| Compound | Functional | Smallest cross-interface atomic separation [Å] |
|---|---|---|
| yttrium oxide (110)/Ni5Ge3(100) | ML-r2SCAN+rVV10 | 1.84 |
| PrMg2(100)/boron phosphate (100) | ML-r2SCAN+rVV10 | 2.10 |